Estimates for ideal, clean interfaces

Q: What does estimated r2SCAN+rVV10 give for Pm-3n Mo3Si(111) on P63/mmc Zr3Al3C5(0001)?
A: The separation work is 3.64 J m⁻².

Task: estimate the estimated r2SCAN+rVV10 result for ZnP$_2$(001) grown on Cu$_2$ZnSnSe$_4$(100).
Answer: separation work 0.82 J m⁻²